Rough figures, taken from calculations and perturbed at random

When Au interstitial in charge state -1 in SiO2 (α-quartz) is calculated with approximate r2SCAN, the activation energy for migration (along [0 0 1]) is 0.25 eV. We ran approximate HSE06 on a complex of Al substituting for Si and one O atom in place of a host N atom at nearest-neighbour separation in β-Si3N4 (remark: the host may rearrange around Al_Si–O_N(-2); the host may rearrange around O_N(-1)) and found that its energy released by the reaction Al_Si(-1) + O_N(-1) → Al_Si–O_N(-2) is -0.34 eV. We ran approximate HSE06 on titanium substituting for hafnium beside nitrogen substituting for oxygen in HfO2 [Pca21] and found that its transition level below conduction band (-3/-5) is 0.32 eV. When a nearest-neighbor pair of a H interstitial and substitutional Sn on the In sublattice in CuAu-I ordered InGaAs2 [P-4m2] (an ordered alloy) is calculated with approximate HSE06, the ε(+2/0) measured down from the conduction band edge is 0.21 eV. When Ag(i) in charge state +1 in ZnS [F-43m] (zinc-blende) is calculated with approximate r2SCAN, the energy barrier for diffusion (excluding formation) (in all three dimensions) is 0.79 eV. When the 0 state of Ge(i) in YF3 (orthorhombic) is calculated with approximate r2SCAN, the diffusion barrier (along [0 1 0]) is 0.44 eV. We ran approximate r2SCAN on Ge migration by the vacancy mechanism in Al2O3 [R-3c] (corundum, on Al's site, paired with a vacancy of Al, charge -2) and found that its migration barrier (within the (0 0 1) plane) is 2.44 eV. We ran approximate HSE06 on Ca on La's site next to N on O's site in rhombohedral LaAlO3 and found that its binding energy (positive if they attract) (Ca_La(-1) + N_O(+3) → Ca_La–N_O(+2)) is 1.14 eV. When substitutional Al on the Ge site paired with N occupying one O site at nearest-neighbour distance in alpha-quartz GeO2 [P3121] is calculated with approximate HSE06 (remark: Al_Ge–N_O(+2) has rearranged away from the named sites; the host may rearrange around Al_Ge–N_O(+2)), the transition level above valence band (+2/+1) is 1.71 eV. When substitutional Be on the Si sublattice paired with N substituting for C in 4H-SiC is calculated with approximate HSE06, the 0/-1 thermodynamic level (from VBM) is 0.63 eV. When N substituting for Se next to a missing Zn atom in zinc-blende ZnSe is calculated with approximate HSE06 (remark: the host may rearrange around N_Se–v_Zn(0); N_Se–v_Zn can rearrange into a lower defect), the binding energy (positive if they attract) (between neutral defects) is 0.42 eV. When the Ca_Ga-Ti_Ga complex in β-Ga2O3 is calculated with approximate HSE06, the pair binding energy (Ca_Ga(-1) + Ti_Ga(+1) → Ca_Ga–Ti_Ga(0)) is 0.79 eV. We ran approximate HSE06 on a gallium interstitial beside substitutional aluminum on the gallium sublattice in wurtzite GaN [P63mc] (remark: Al_Ga–Ga_i(+3) has rearranged away from the named sites; the host may rearrange around Al_Ga–Ga_i(+1)) and found that its energy of the +3/+1 transition above the valence band top is 2.61 eV. When a complex of Cd replacing a Ga atom and a Mg atom occupying a Ga site in zinc-blende GaP [F-43m] is calculated with approximate HSE06, the fixed-charge binding energy (q = -1) is 0.24 eV. We ran approximate HSE06 on a vacant Mg site next to the V_Mg defect in MgO [Fm-3m] (remark: v_Mg–v_Mg(0) can rearrange into a lower defect; the host may rearrange around v_Mg–v_Mg(0)) and found that its pair binding energy (v_Mg(0) + v_Mg(0) → v_Mg–v_Mg(0)) is 1.1 eV. We ran approximate HSE06 on substitutional F on the O sublattice next to N on the O site in zircon-type HfSiO4 (remark: F_O–N_O(+5) may not be converged; the host may rearrange around F_O–N_O(+5)) and found that its binding energy (positive if they attract) (F_O(+1) + N_O(+4) → F_O–N_O(+5)) is -1.46 eV.